Machine-learning estimates, not calculations

| crystal | space group | system | functional | result |
|---|---|---|---|---|
| θ-Al2O3 | - | Be substituting for Al paired with the O vacancy | ML-estimated HSE06 | binding energy (positive if they attract) (between neutral defects) 3.28 eV |
| wurtzite AlN | P63mc | complex of P occupying one Al site and the V_Al defect at nearest-neighbour separation | ML-estimated HSE06 | binding energy (positive if they attract) (P_Al(+2) + v_Al(-1) → P_Al–v_Al(+1)) 2.01 eV |